amorphous Si59Ti41 at 2.044 g/cm³ by ML-r2SCAN+rVV10 (remark: a learned potential made the glass) → Young's modulus 130 GPa
amorphous tantalum niobium hafnium oxide (Ta0.77Nb0.16Hf0.07O2.465) by ML-r2SCAN+rVV10 (remark: a learned potential made the glass) → Young's modulus 90 GPa
amorphous SiB7.4C7.2N4.4 (3.049 g/cm3) by ML-r2SCAN+rVV10 (remark: a learned potential made the glass) → Young's modulus 483 GPa
amorphous Fe77B16Zr7 by ML-r2SCAN (remark: a learned potential made the glass; the modulus is about 15% above a fully relaxed glass's) → Young's modulus 153 GPa
amorphous As-Ge-Se (30 at.% Ge and 22 at.% Se, balance As) by ML-r2SCAN+rVV10 (remark: a learned potential made the glass) → Young's modulus 34.6 GPa
amorphous Te-La (38 at.% La, balance Te) by ML-r2SCAN+rVV10 (remark: a learned potential made the glass) → Young's modulus 37.5 GPa
amorphous tin indium aluminum zinc oxide (In/(Sn+In+Al+Zn) = 0.18, Al/(Sn+In+Al+Zn) = 0.11, Zn/(Sn+In+Al+Zn) = 0.07) by ML-r2SCAN+rVV10 (remark: a learned potential made the glass) → Young's modulus 127 GPa
amorphous tantalum zinc bismuth oxide (Zn/(Ta+Zn+Bi) = 0.36, Bi/(Ta+Zn+Bi) = 0.18) by ML-r2SCAN+rVV10 (remark: a learned potential made the glass) → Young's modulus 81 GPa
amorphous IGTO (Sn:In:Ga = 58:26:16) by ML-r2SCAN+rVV10 (remark: a learned potential made the glass) → Young's modulus 124 GPa
amorphous zirconium hafnium niobium oxide (Hf/(Zr+Hf+Nb) = 0.27, Nb/(Zr+Hf+Nb) = 0.17) by ML-r2SCAN+rVV10 (remark: a learned potential made the glass) → Young's modulus 132 GPa
amorphous ZrSrAlLaON (28.4 at.% Zr, 6 at.% Sr, 4 at.% Al, 1.6 at.% La, 37.2 at.% O and 22.8 at.% N) by ML-r2SCAN+rVV10 (remark: a learned potential made the glass) → Young's modulus 119 GPa
amorphous Hf85Lu10B5 oxide by ML-r2SCAN+rVV10 (remark: a learned potential made the glass) → Young's modulus 144 GPa